A fitted model's guesses for possibly hypothetical materials (not simulated directly):

Compound & Functional & Remark & Work of separation per unit area [J/m^2] \\
\hline
cubic RuAl(100)/tetragonal CuInS$_2$(110) stack & ML-r²SCAN+rVV10 & this method failed a lab check & 3.28 \\
Im-3m V(100) on Pmn21 Ag3PS4(110) & ML-r²SCAN+rVV10 & this method failed a lab check & 3.49 \\
trigonal ThCu$_2$P$_2$(0001)/cubic Sc$_3$InN(100) stack & ML-r²SCAN+rVV10 & this method failed a lab check & 2.17 \\
cubic AlP(100)/rhombohedral GeSb$_2$Te$_4$(0001) stack & ML-r²SCAN+rVV10 & this method failed a lab check & 0.53 \\
NaCl-type LuN(100)/tetragonal TiAl$_3$(112) stack & ML-r²SCAN+rVV10 & this method failed a lab check & 1.63 \\
R-3m NaInSe2(01-12) on F-43m SiC(110) & ML-r²SCAN+rVV10 & this method failed a lab check & 1.25 \\
P21/m HfS3(001) on Fd-3m Si(100), fit 2 & ML-r²SCAN+rVV10 & this method failed a lab check & 0.98 \\
Chevrel-phase Mo$_3$Te$_4$(10-11)/hexagonal BeO(0001)A stack & ML-r²SCAN+rVV10 & this method failed a lab check & 0.64 \\
cubic CaS(100)/CsCl-type TmTl(110) stack, coincidence cell 2 & ML-r²SCAN+rVV10 & this method failed a lab check & 0.88 \\
tetragonal Sn(100)/rhombohedral CuRhO$_2$(01-12) stack & ML-r²SCAN+rVV10 & this method failed a lab check & 1.43 \\
tetragonal PbTiO$_3$(100)/cubic Mg$_3$NF$_3$(100) stack & ML-r²SCAN+rVV10 & this method failed a lab check & 2.44 \\
δ-ZnCl$_2$(100)/chalcopyrite MgGeAs$_2$(110) stack & ML-r²SCAN+rVV10 & this method failed a lab check & 0.86 \\
P4/nmm PaAs2(001) on I4/mmm Ba2ZrO4(001) & ML-r²SCAN+rVV10 & this method failed a lab check & 0.69 \\
body-centered tetragonal In(101)/cementite-type Cr$_3$C(001) stack & ML-r²SCAN+rVV10 & this method failed a lab check & 3.13 \\
tetragonal GeO$_2$(100)/α-CdP$_2$(100) stack & ML-r²SCAN+rVV10 & this method failed a lab check & 0.55 \\
orthorhombic LaYO$_3$(100)/orthorhombic CsPbBr$_3$(010) stack & ML-r²SCAN+rVV10 & this method failed a lab check & 0.95 \\
cubic LaSb(100)/orthorhombic BaSiO$_3$(001) stack & ML-r²SCAN+rVV10 & this method failed a lab check & 0.61 \\
tetragonal Ga$_2$AsP(100) [zincblende (110)]/monoclinic ZnWO$_4$(110) stack & ML-r²SCAN+rVV10 & this method failed a lab check & 0.68 \\
hexagonal AlN(10-10)/tetragonal LaOF(001) stack & ML-r²SCAN+rVV10 & this method failed a lab check & 1.99 \\
trigonal SnSe$_2$(0001)/cubic CsF(110) stack & ML-r²SCAN+rVV10 & this method failed a lab check & 0.19 \\
hexagonal Hf(0001)/cubic ZrMo$_2$(111) stack & ML-r²SCAN+rVV10 & this method failed a lab check & 5.49 \\
film of rhombohedral RbLaS₂(0001) on hexagonal MoS₂(0001) & ML-r²SCAN+rVV10 & this method failed a lab check & 0.22 \\
cubic KMgF$_3$(100)/NaCl-type LiH(100) stack & ML-r²SCAN+rVV10 & this method failed a lab check & 0.78 \\
I4/mmm In(101) on P63mc InN(11-20), fit 2 & ML-r²SCAN+rVV10 & this method failed a lab check & 1.56 \\
cubic BaTe(100)/SiO$_2$(100) [I-42d] stack, coincidence cell 4 & ML-r²SCAN+rVV10 & this method failed a lab check & 1.47 \\
Pm-3m RuAl(100) on I-42d MgSiAs2(101) & ML-r²SCAN+rVV10 & this method failed a lab check & 3.79 \\
tetragonal VNi$_3$(101)/rhombohedral CsGeI$_3$(11-20) stack & ML-r²SCAN+rVV10 & this method failed a lab check & 1.89 \\
Pnma BaCu2Se2(001) on C2/m As2Te3(001) & ML-r²SCAN+rVV10 & this method failed a lab check & 0.74 \\
cubic VN(100)/monoclinic NbAs$_2$(20-1) stack & ML-r²SCAN+rVV10 & this method failed a lab check & 1.26 \\
rhombohedral KLaTe$_2$(10-14)/cubic PbS(111) stack & ML-r²SCAN+rVV10 & this method failed a lab check & 0.46 \\
R-3m TlBiS2(0001) on P63/mmc WSe2(0001), fit 2 & ML-r²SCAN+rVV10 & this method failed a lab check & 0.22 \\
tetragonal Sn(100)/cubic HfW$_2$(111) stack, coincidence cell 3 & ML-r²SCAN+rVV10 & this method failed a lab check & 3.60 \\